These calculated values have been blurred a little, so none is exact

Q: What does approximate HSE06 give for Al occupying one Ge site next to Ga substituting for Ge in rutile GeO2 (remark: the host may rearrange around Al_Ge–Ga_Ge(+1))?
A: The association energy for Al_Ge(0) + Ga_Ge(0) + h⁺ → Al_Ge–Ga_Ge(+1) is -0.02 eV.

Task: estimate the approximate HSE06 result for the Si monovacancy as a nearest neighbour of Cl substituting for C in 4H-SiC (remark: v_Si can rearrange into a lower defect).
Answer: complex binding energy for total charge -1 6.83 eV

Task: estimate the approximate HSE06 result for Mg on Hf's site next to Sn on Hf's site in monoclinic HfO2 (P21/c).
Answer: fixed-charge binding energy (q = 0) 0.24 eV

Q: What does approximate HSE06 give for a C_Al substitution next to a missing aluminum atom in α-Al2O3 (R-3c) (remark: v_Al can rearrange into a lower defect)?
A: The defect-pair binding energy for C_Al(+1) + v_Al(-1) → C_Al–v_Al(0) is 1.24 eV.

Q: What does approximate HSE06 give for Ge substituting for Al paired with a Zn atom occupying an Al site in wurtzite AlN?
A: The neutral-state association energy is 4.82 eV.

Q: What does approximate HSE06 give for a complex of chlorine on the oxygen site and a hydrogen atom at an interstitial site in cuprite Cu2O?
A: The binding energy (positive if they attract) (Cl_O(+1) + H_i(+1) → Cl_O–H_i(+2)) is 0.09 eV.

Q: What does approximate HSE06 give for the N interstitial with the S-on-N substitution as its nearest neighbour in hexagonal GaN?
A: The binding energy for S_N(+1) + N_i(-1) → S_N–N_i(0) is 1.07 eV.